Predictions of a model fitted to DFT for known or invented materials (not calculations)

We ran ML-r2SCAN+rVV10 on SrCaSe2 [P63/mmc, no. 194] and found that its D_calc is 4.22 g/cm³.
When Nd3ScFe2O9 [P-1, no. 2] is calculated with ML-r²SCAN (remark: 4f levels left out), the predicted dE_g/d ln V is 0.46 eV.
When Mg4Al2Ag2Se19S [I-42m, no. 121] is calculated with ML-r2SCAN+rVV10 and r2SCAN, the Froehlich coupling parameter of the electron polaron is 0.86.
We ran ML-r2SCAN shifted to the HSE06 gap on MnCr2O4 [C2/m, no. 12] and found that its real part of the complex refractive index at 589 nm is 2.17.